At the ML-r2SCAN level, In6Pt4Ca (I-42m) shows an unscreened plasma frequency of 2.9 eV. At the ML-r2SCAN level, Mo3Ti9SN11 (P42/nnm) shows an unscreened plasma frequency of 4.9 eV. According to ML-r2SCAN, NbGe2Fe6 (R3c) has an unscreened plasma frequency of 2.5 eV. At the ML-r2SCAN level, SnV4SiC2 (P-6m2) shows an unscreened plasma frequency of 3.8 eV.